Predictions of a model fitted to DFT for real and hypothetical materials.

We ran ML-r²SCAN+rVV10 on the Ta$_{2}$Se/1L MoSe$_{2}$ contact and found that its unrelaxed separation energy per unit area is 0.3 J m⁻². When monolayer PdSe2 on Ir(110) is calculated with ML-r²SCAN+rVV10, the unrelaxed separation energy per unit area is 3.3 J m⁻². When the ZrC(100)/1L MoS$_{2}$ contact is calculated with ML-r²SCAN+rVV10, the unrelaxed separation energy per unit area is 0.6 J m⁻². We ran ML-r²SCAN+rVV10 on monolayer ZrSe3 on Cu(100) and found that its unrelaxed separation energy per unit area is 1.6 J m⁻². When the NbN(100)/1L ZrS$_{2}$ contact is calculated with ML-r²SCAN+rVV10, the unrelaxed separation energy per unit area is 1.7 J m⁻². We ran ML-r²SCAN+rVV10 on the Y(10$\bar{1}$0)/1L phosphorene contact and found that its unrelaxed separation energy per unit area is 4.5 J m⁻². When the Ru(0001)/1L PtSe$_{2}$ contact is calculated with ML-r²SCAN+rVV10, the unrelaxed separation energy per unit area is 1.9 J m⁻². We ran ML-r²SCAN+rVV10 on the PdTe$_{2}$/1L SnSe$_{2}$ contact and found that its unrelaxed separation energy per unit area is 0.3 J m⁻².